* Mg5Ta2PbC2O14 (Pmn21): ML-r2SCAN hole DOS effective mass 6.4 m₀
* ErOBr (Pmmn): ML-r²SCAN+rVV10 and r²SCAN maximum polar-mode LO frequency ωLO 610 1/cm